crystal & theory & γ_int [J m-2] \\
\hline
Pt3In on GaAs(110) & ML-r2SCAN & 0.29 \\